Properties predicted by machine learning for possibly hypothetical materials

F1 O2 Sr1 Y1 [P2_1/m]; ML-r2SCAN + spin-orbit coupling; spin-splitting energy ΔE (VB) 0.00 meV
Cs1 Ga1 Te2 [C2/m]; ML-r2SCAN+rVV10 shifted to the HSE06 gap; estimated offset of the absorption onset above the band gap 0.502 eV